These calculated values have been blurred a little, so none is exact.

When the (Si_Y–H_i) defect complex in C-type yttrium oxide is treated with approximate HSE06 hybrid DFT, the (+2/0) CTL above the VBM is 3.8 eV.
If you need the (0/−1) CTL above the VBM for N_O in wurtzite zinc oxide (P63mc, #186), approximate PBE0 gives 2.04 eV.
In this work, the Ev(SiO2) - Ev(ZnPtF6) for trigonal SiO2 (10-10) deposited on rhombohedral ZnPtF6 (01-12) at the approximate r²SCAN+rVV10 with HSE06 band edges level is -0.04 eV.
Approximate HSE06 hybrid DFT migration energy along [0 0 1] for interstitial Cl diffusion in rutile titanium dioxide (singly positive): about 0.72 eV.
Evaluating the Ec(BaAgP) - Ec(GaAs) for hexagonal BaAgP (0001) deposited on cubic GaAs (111)B with approximate r²SCAN+rVV10 with HSE06 band edges gives -0.33 eV.
When the (As_Si–Ni_i) defect complex in diamond cubic silicon (Fd-3m, #227) (remark: As_Si–Ni_i(0) is lower with its parts further apart) is treated with approximate HSE06 hybrid DFT, the Eb ((As_Si–Ni_i)⁰ formed from As_Si⁺¹ + Ni_i⁰ + e⁻, energy cost of separating the pair) is about -0.42 eV.
Estimated Ec(InSe) - Ec(PbBi2Te4) for 1L-InSe/1L-PbBi2Te4 (approximate r²SCAN+rVV10 with HSE06 band edges): about 1.15 eV.
Here the Eb ((Zr_Hf–V_Hf)⁻¹ formed from Zr_Hf⁰ + V_Hf⁻¹, energy cost of separating the pair) for the (Zr_Hf–V_Hf) defect complex in baddeleyite-type hafnium oxide (remark: the host may rearrange around Zr_Hf–v_Hf(-1); the host may rearrange around v_Hf(-1)) is given by approximate r2SCAN meta-GGA as about 0.42 eV.
Question: For Fe_Ga or Fe_In at the In0.25Ga0.75As/GaAs(001) interface (at a coverage of 1.56 × 10¹⁴ atoms cm⁻²), what is the E(dopant in In0.25Ga0.75As) − E(dopant in GaAs) in approximate r2SCAN meta-GGA? Answer: -0.2 eV.
Density functional theory with approximate HSE06 hybrid DFT puts the segregation energy from bulk Si for an interfacial S_Ge or S_Si defect in the Ge/Si(110) heterostructure (at a coverage of 1.59 × 10¹⁴ atoms cm⁻²) at -0.41 eV.
